These calculated values have been blurred a little, so none is exact

| Formula | Symmetry | System | Theory | Remark | Result |
|---|---|---|---|---|---|
| 4H-silicon carbide | - | C vacancy complexed with a C vacancy | approximate HSE06 | - | (2-/-) charge transition level above the VBM 2.53 eV |
| molybdenite (molybdenum disulfide) | No. 194 | N at the S position complexed with Ta at the Mo position | approximate HSE06 | - | (-/0) charge transition level above the VBM 0.22 eV |
| hexagonal lanthanum oxide | No. 164 | Y at the La position complexed with an O vacancy | approximate HSE06 | - | (0/+) charge transition level above the VBM 4.31 eV |
| InGaZnO4 | P2/m | Hf on In's site next to interstitial O, an ordered alloy | approximate HSE06 | - | (-/+) charge transition level above the VBM 2.81 eV |
| hexagonal boron nitride | - | C at the N position complexed with a B vacancy | approximate HSE06 | C_N–v_B can rearrange into a lower defect | (2-/-) charge transition level above the VBM 3.97 eV |
| aluminum nitride (AlN) | - | C at the N position complexed with Sc at the Al position | approximate HSE06 | - | (0/3+) charge transition level above the VBM 0.6 eV |
| monoclinic HfO2 | P21/c | S on O's site next to Si on Hf's site | approximate HSE06 | S_O–Si_Hf(+4) has rearranged away from the named sites; a level of S_O–Si_Hf may be missing | (0/4+) charge transition level above the VBM 1.85 eV |
| HZO (HfZrO$_{4}$) | No. 7 | Ta at the Hf position complexed with a Hf vacancy, an ordered alloy | approximate HSE06 | Ta_Hf–v_Hf(-4) may not be converged; Ta_Hf–v_Hf(-5) may not be converged | (5-/4-) charge transition level above the VBM 6.06 eV |